Estimates, from a fitted model

Columns: ML-estimated modulus of compression [GPa]; ML-estimated room-temperature thermal conductivity [W/(m K)]; ML-estimated enthalpy of formation [eV atom⁻¹]; ML-estimated volume per atom [Å³/atom]
SrNi2S4 [P2/c] = 60 1.8 -0.9 18.79
Al0.48Ga0.32Co6.32W0.88 = 211 17 -0.08 11.59
Al0.08Ga1.92O3 [R-3c] = 219 9 -2.3 9.81
Ti4Mn3Sn12W10 = 142 6.4 -0.07 17.82
LaAl0.21Ni4.79 = 138 29 -0.28 14.43
TiAlTaC = 187 33 -0.68 13.84
NaPd2Sn2 = 73 31 -0.53 21.1
tellurium dibromide [Pnma] = 13.3 0.9 -0.32 33.8
Al0.7Co0.3O2H = 139 5.4 -2.2 7.80
Ir0.55Ru0.45 [P6_3/mmc] = 332 100 -0.04 13.84
Pt2Cu = 232 65 -0.07 14.05
Zr1.3Ta0.7N3.03O0.12 = 234 4.6 -1.6 11.46
Ni6Ge5 = 154 20 -0.31 13.03
Nd2TiNb2CoO11 = 158 1.5 -3.1 12.12
RuAu = 218 44 0.27 15.17
KNi3 = 71 20 0.08 17.05
LaMnS3 = 70 1.2 -1.7 21.1
PrCo2SiB2 = 152 18 -0.56 12.87
divanadium nitride = 265 32 -1.0 10.57
Cr0.1Rh0.9 = 253 79 -0.05 13.69
magnesium peroxide = 151 14 -2.1 9.47
Gd2SrLu2O7 = 138 1.5 -3.7 14.24
Mn7S12Si [R-3] = 64 1.8 -0.9 19.13
Zr2.86N3.51O0.49 = 220 5.6 -2.0 11.65